{"formula": "monoclinic K2MnSnSe2As2", "sg": "C2, #5", "case": "calculated at 300 K", "xc": "ML-r2SCAN", "percent of heat-carrying phonon scattering due to four-phonon processes": 13.6}
{"formula": "GdBi2O4Br", "sg": "P-1", "case": "at 300 K", "xc": "ML-r2SCAN", "percent of heat-carrying phonon scattering due to four-phonon processes": 10.8}